crystalline CaTaN2 in contact with a-ZrO2 by ML-r²SCAN (remark: a learned potential made the glass; this method failed a lab check) → WF_eff 3.5 eV
AlBe on amorphous HfO2 by ML-r²SCAN (remark: a learned potential made the glass; this method failed a lab check) → WF_eff 3.5 eV
crystalline Mn3Co in contact with a-ZrO2, with 4.5 O/nm² at the interface by ML-r²SCAN (remark: a learned potential made the glass; this method failed a lab check) → WF_eff 4.5 eV
crystalline IrW in contact with a-ZrO2 by ML-r²SCAN (remark: a learned potential made the glass; this method failed a lab check) → WF_eff 4.4 eV